Estimated by a model fitted to DFT

diamond-cubic Ge (space group Fd-3m), Al on Ge's site next to In on Ge's site; surrogate DFT-HSE06 (remark: shallow levels aren't counted); transition level ε(2−/−) measured from the VBM 0.37 eV